Estimated by a model fitted to DFT

surrogate r²SCAN+rVV10 run on TbMg (111)/VRh3 (110) stack finished: ideal work of separation (W_sep) = 4.1 J m⁻²
surrogate r²SCAN+rVV10 run on Ga (100)/MgF2 (100) stack (remark: this method failed a lab check: work of separation) finished: ideal work of separation (W_sep) = 0.3 J m⁻²
surrogate r²SCAN+rVV10 run on P4/mbm Ta3B2(110) on R-3c Ni3C(10-14) finished: ideal work of separation (W_sep) = 5.2 J m⁻²
surrogate r²SCAN+rVV10 run on InP (111)B/Sb2Te2Se (0001) stack finished: ideal work of separation (W_sep) = 0.3 J m⁻²
surrogate r²SCAN+rVV10 run on Ag3PSe4 (010)/KYS2 (0001) stack finished: ideal work of separation (W_sep) = 0.4 J m⁻²
surrogate r²SCAN+rVV10 run on Co2MnGe (111)/NiB (010) stack finished: ideal work of separation (W_sep) = 4 J m⁻²
surrogate r²SCAN+rVV10 run on PdCoO2 (0001)/WC (11-20) stack finished: ideal work of separation (W_sep) = 5.3 J m⁻²
surrogate r²SCAN+rVV10 run on IrO2 (100)/YTaO4 (010) stack (remark: this method failed a lab check: work of separation) finished: ideal work of separation (W_sep) = 2 J m⁻²
surrogate r²SCAN+rVV10 run on R-3m Sb2Te3(0001) on P-1 HfZrO4(001) [baddeleyite (001)] finished: ideal work of separation (W_sep) = 0.4 J m⁻²
surrogate r²SCAN+rVV10 run on BaZrN2 (001)/NdOCl (001) stack finished: ideal work of separation (W_sep) = 0.5 J m⁻²
surrogate r²SCAN+rVV10 run on Nb2B3 (111)/CoAl (110) stack finished: ideal work of separation (W_sep) = 3.9 J m⁻²
surrogate r²SCAN+rVV10 run on CuPd (110)/Ta-terminated tungsten carbide-structured TaN (10−12) (remark: this method has passed no lab check, and failed one on pairs that react) finished: separation work = 4.1 J m⁻²
surrogate r²SCAN+rVV10 run on Co2MnGa (100)/V5Si3 (100) stack finished: ideal work of separation (W_sep) = 4.9 J m⁻²
surrogate r²SCAN+rVV10 run on TmN (100)/InAs (110) stack finished: ideal work of separation (W_sep) = 0.6 J m⁻²
surrogate r²SCAN+rVV10 run on Co2MnAl (110)/V3B2 (201) stack finished: ideal work of separation (W_sep) = 5.2 J m⁻²
surrogate r²SCAN+rVV10 run on NiFe2O4 (100) [spinel (110)]/BaSrTi2O6 (100) [perovskite (110)] stack finished: ideal work of separation (W_sep) = 2.6 J m⁻²